Gd3HgAlS7 (P63) / ML-r2SCAN / effective hole mass 1.55 mₑ
monoclinic Lu3 O12 Sc1 Ti3 (Pc) / ML-r2SCAN / estimated band gap Eg 3.52 eV
(211) cubic As1 Co2 Hf1 surface (Fm-3m) / ML-r2SCAN / surface formation energy 1.35 J m⁻²
interface of InxAl1−xAs (x = 0.3125) with GaAs1−xSbx (x = 0.25), strained to AlAs (001) / ML-HSE06+SOC (remark: this method failed a lab check) / conduction band offset Ec(GaAs0.75Sb0.25) − Ec(In0.3125Al0.6875As) -0.22 eV
tetragonal As4 Be1 Mg1 Si2 (I-4) / ML-r2SCAN / direction-averaged phonon thermal conductivity of the isotopically pure crystal at 300 K from the Boltzmann transport equation with r2SCAN 35 W m⁻¹ K⁻¹
hexagonal Cl1 I1 Ni1 (P6_3mc) / ML-r²SCAN+U+rVV10 / effective hole mass 1.48 mₑ
orthorhombic B3 Mn1 Na2 O9 Sr2 (Fmmm) / ML-r2SCAN / estimated band gap Eg 1.46 eV
(001) tetragonal Ag1 Al3 As2 Se2 surface (P-4m2), from the bulk band edges / ML-HSE06 / ionization potential (IP) 5.38 eV